Values estimated by a neural network for materials that may not exist (not first-principles results):

| crystal | space group | functional | onset of direct absorption at 1 per μm [eV] |
|---|---|---|---|
| GaAg₄SbP₂O₈ | R3̄, rhombohedral | ML-r²SCAN shifted to the HSE06 gap | 2.8 |
| Mg₃₀SbScO₃₂ | P4/mmm, tetragonal | ML-r²SCAN+U shifted to the HSE06 gap | 3.1 |
| FrLiTlBr₃ (francium lithium thallium bromide) | P2₁/m, monoclinic | ML-r²SCAN+rVV10 shifted to the HSE06 gap | 4.5 |
| Ga2(SeO4)3 | R-3 | ML-r²SCAN+U shifted to the HSE06 gap | 5.5 |